crystal  space group  case  method  remark  result
Si5O4N4  Pmc2_1, No. 26  neutral N monovacancy, N-rich  ML-r2SCAN meta-GGA  -  defect formation enthalpy ΔH_f 6.3 eV
Fr3CrSb2O6  P-3m1, No. 164  -  ML-r2SCAN meta-GGA  -  bulk modulus 42 GPa
Cu2SiSeS2  Imm2  Nd on Cu's site, in the growth that favours it most  ML-r²SCAN with HSE06 band edges  further charges may be stable  defect formation energy at mid-gap 3.2 eV
MgZnSe2  P-4m2, No. 115  Mg hopping between interstitial positions, ion charge: 2, path: the easiest  ML-r²SCAN+rVV10 on a learned potential's paths  -  migration barrier E_m 0.7 eV
As  Fd-3m  (111) surface, from the bulk band edges  ML-r2SCAN meta-GGA  -  VBM depth below vacuum 5.1 eV
β-Ga2O3/β-Al0.25In0.5Ga1.25O3, (001) orientation, at the in-plane lattice constant of β-Al0.5In0.25Ga1.25O3  -  -  an ML model of a dielectric-dependent hybrid+SOC  this method failed a lab check  valence band offset ΔE_v (positive if lower in β-Al0.25In0.5Ga1.25O3) -0.2 eV
Nd2Al3Tl2IrO10(0 0 1) slab  P2_1, No. 4  -  ML-r2SCAN meta-GGA  -  surface energy per unit area 0.9 J m⁻²
Co(VO)2(PO4)2  P2_1/c, No. 14  -  ML-r²SCAN+U and HSE06  -  high-frequency dielectric constant ε_∞ 3.6
LaMg3In  P21/m  -  ML-r2SCAN meta-GGA  -  plasma frequency 2.8 eV
PbS2 (lead disulfide)  Pa-3, No. 205  at 300 K  ML-r2SCAN meta-GGA  -  isotopically pure lattice thermal conductivity 0.8 W/m·K
TiGa2Ni9GePt8  Ima2, No. 46  -  ML-r2SCAN meta-GGA  -  predicted E_g 0.0 eV
Pd3Bi2O2(1 0 0) slab  I2_13, No. 199  -  ML-RPBE  -  ΔE_OOH* (RPBE) 3.7 eV
Zr2Ti4Ni3Pt3  P3, No. 143  neutral Ni monovacancy, Ni-rich  ML-r2SCAN meta-GGA  -  defect formation enthalpy ΔH_f 1.6 eV
lead(111) bonded to aluminum fluoride (01−12)  -  -  ML-r²SCAN+rVV10 with HSE06 band edges  -  Schottky barrier height for electrons 1.3 eV
hexagonal magnesium(0001)/tetragonal TiAlN2(001) [rock salt (100)]  -  -  ML-r²SCAN+rVV10  this method failed a lab check  work of separation 1.2 J m⁻²
amorphous aluminum silicon lanthanum yttrium oxide (Al0.59Si0.16La0.15Y0.1O1.58)  -  -  ML-r²SCAN+rVV10  a learned potential made the glass  E-modulus 109 GPa
Cu2ZnGeSe4  I-4  Cu on Zn's site, in the growth that favours it most  ML-r²SCAN+rVV10 with HSE06 band edges  further charges may be stable  defect formation energy at mid-gap 0.1 eV
Rb3KBe2F8  P2/c  -  ML-r²SCAN0  -  high-frequency dielectric constant ε_∞ 1.9
monoclinic XeF3(10-1)/tetragonal Ga2AsP(100) [zincblende (110)] stack  -  -  ML-r²SCAN+rVV10 with HSE06 band edges  -  valence band offset ΔE_v (positive if lower in Ga2AsP) -2.0 eV
AgCoVO4(0 0 1) slab  Imma, No. 74  -  an ML model of the study of adsorption in HSE06+D4 (starting from r²SCAN's structures)  -  ΔE_H* (HSE06+D4) -0.6 eV
Cs9SrAg2Bi4  R-3, No. 148  -  ML-r²SCAN+rVV10  -  predicted E_g 0.2 eV
Ba4SiSb4  P42/nmc  -  ML-r2SCAN meta-GGA  -  bulk modulus 31 GPa
NaCrVO4  P1, No. 1  -  ML-r²SCAN+U  -  bulk modulus 129 GPa
Ca4Pd4Ge3  C2/c, No. 15  -  ML-r2SCAN meta-GGA  -  plasma frequency 2.5 eV